Properties predicted by machine learning for real and hypothetical materials (not simulated directly).

With ML-r2SCAN+rVV10, we obtain for triclinic Cs2ScAg2AuI6Br2 (space group P-1, triclinic) a volume of 38.0 Å³ per atom.
With ML-r²SCAN, we obtain for tetragonal Ni2Rh4Cu3 (space group I4/mmm, tetragonal) a volume of 12.3 Å³ per atom.